# Approximate values from a learned model for materials that may not exist (not first-principles results)

[ML-r2SCAN+rVV10] glassy Ge/Zn-doped TiO2 (13 cation % Ge and 10 cation % Zn) (remark: a learned potential made the glass): density ρ = 4.10 g cm⁻³